The following values are all machine-learning estimates of the named functional's results, rather than calculations or measurements. Some random noise has been added.

The value we adopt for the estimated r2SCAN segregation energy (best interface site versus semiconductor bulk, negative values favour pile-up) of H at an interstitial site at the Si(001) face beneath a layer of NiGe (remark: an idealized interface) is -1.1 eV.
Here the relaxed interfacial work of separation for a film of TiN(001) on TaN-ended ε-Fe2N-type Ta2N(11-21) with 7.8e14 atoms/cm² of Cl at the interface (remark: this method has passed no lab check, and failed one on pairs that react) is given by estimated r2SCAN+rVV10 as 0.6 J/m2.
Note that the estimated HSE06 pairwise binding energy for the 1NN complex of a single Hf interstitial with the Ag_i defect in zinc-blende ZnS (remark: all defects neutral) is about 0.89 eV.
In estimated HSE06, the pair dissociation energy (energy needed to split the neutral pair into isolated neutral defects) associated with one Zn atom in an interstitial position paired with interstitial Cu at nearest-neighbour distance in CaF2 (Fm-3m) is 0.17 eV.
For Y2O3 (Ia-3) with a single Ag interstitial sitting right next to Ta at a site normally held by Y, we find the estimated HSE06 defect binding energy (pair and separate parts all uncharged, positive means bound) to be 0.1 eV.
We report the estimated HSE06 total neutral-cluster binding energy for a vacant site bordered by three As and one N in substitutional positions in Si (Fd-3m) as 7.9 eV.
This section concerns H at an interstitial site at the buried interface of FeB4 (relaxed from COD 1512396)-covered SiGe(001) (remark: an idealized interface), whose interface segregation energy (lowest-energy interface site minus semiconductor bulk site) in estimated r2SCAN is -0.96 eV.
If you need the energy of segregation (dopant at the optimal interface site minus dopant in the semiconductor) for a single Ni interstitial at the interface between amorphous Hf0.5Zr0.5O1.45N0.36 and Si(001) (remark: an idealized interface; a learned potential made the glass), estimated r2SCAN gives -0.35 eV.
Next is an interstitial Pt atom at the interface of RhSi (FeSi type) on SiGe(001) (remark: an idealized interface), where estimated r2SCAN puts the energy of segregation (dopant at the optimal interface site minus dopant in the semiconductor) at about -2.1 eV.
Property: dopant segregation energy (positive if the dopant prefers the semiconductor interior to every interface site); system: substitutional Te placed at the Hf5Ge3-on-Ge(111) interface (remark: an idealized interface); estimated r2SCAN value: about -2.1 eV.
Result for a dopant-vacancy complex of composition TeGa2V in silicon, estimated HSE06 level, total binding energy (fully separated minus clustered, neutral charge states throughout): 5.8 eV.
